ML estimates for known or invented materials (not calculations)

non-crystalline 61.7SiO2·26.6TiO2·6.4B2O3·5.3GeO2; ML-r²SCAN with HSE06's shift (remark: a learned potential made the glass; this method failed a lab check); estimated E_Tauc 4.87 eV